Estimates, from a fitted model

ML-estimated band gap [electron volts]:
Si0.99As0.01 1.1
KLi3Pb0.96Ca0.04O4 2.7
Cs3Sb0.6Bi1.4F9 (P321, trigonal) 4.5
Ta6VSb3O25 3.5
Nb4Si3O12 (I-43d, cubic) 1.4
rubidium vanadium thallium sulfide Rb2VTlS4 2.0
Hf0.75Si0.25Se2 1.2
nickel phosphide NiP4 0.40
CdNbNO2 (Pnma, orthorhombic) 2.2
NiBr1.92Cl0.08 (R-3m, rhombohedral) 2.8
Sr2Ni0.12Zn0.88TeO6 4.1
SmOF (P4/nmm, tetragonal) 6.1
strontium niobium silver oxide SrNb2Ag2O7 3.0
RbMgBrCl2 7.2
CaNdCO4 5.3
sodium zirconium copper sulfide NaZrCuS3 1.5
strontium hafnium tin nitride Sr5Hf2Sn3N10 2.0
potassium iron iodide KFeI4 2.3
MnS1.8Te0.2 1.6
Ga3SbP1.9Ge0.1 1.5
TmP7S19 2.9
SnTe0.8S0.2 0.32
europium gadolinium scandium oxide Eu0.9Gd0.1ScO3 3.6
Pr2FeSi3RuO12 2.0